Estimated by a model fitted to DFT

formula & theory & remark & work of separation [J/m2] \\
\hline
film of tetragonal BaS3(101) on rhombohedral Th3N4(0001) & surrogate r2SCAN+rVV10 & - & 0.79 \\
film of orthorhombic NiSb2(101) on cubic AlSb(110) & surrogate r2SCAN+rVV10 & this method failed a lab check: work of separation & 1.07 \\
film of cubic NbN(100) on cubic Ir3Ge7(100) & surrogate r2SCAN+rVV10 & - & 1.88 \\
film of HfO2(100) (Pca21) on cubic CaTe(100) & surrogate r2SCAN+rVV10 & - & 0.59 \\